Estimated by a model fitted to DFT

Crystal & Symmetry & Case & Method & Remark & Result \\
\hline
4H-carborundum & - & (Cl_C + Cl_C) complex & estimated HSE06 & shallow levels aren't counted & (+1/0) thermodynamic transition level below the conduction band edge 0.75 eV \\
β-Ga2O3 & C2/m & Al on Ga's site next to interstitial Cl & ML-estimated HSE06 & shallow levels aren't counted & (+1/0) thermodynamic transition level above the valence band edge 2.77 eV \\